KS9 in C2/c, no. 15 | ML-r2SCAN+rVV10 | hole effective mass along the c axis 2.8 mₑ
LaYBi2Te3S3 in R3m, no. 160 | ML-r2SCAN+rVV10 | hole effective mass along the c axis 1.6 mₑ
Fr2MoBr5Cl in Fmm2, no. 42 | ML-r2SCAN+U+rVV10 | hole effective mass along the c axis 4 mₑ
Na3Li2AlGe2O8 in Cmce, no. 64 | ML-DFT (r2SCAN) | hole effective mass along the c axis 7 mₑ